- Zr<sub>5</sub>Ga<sub>3</sub> (11-22) in P6<sub>3</sub>/mcm, hexagonal: ML-r2SCAN scalar surface stress ½ Tr f (positive if tensile) 1.45 N/m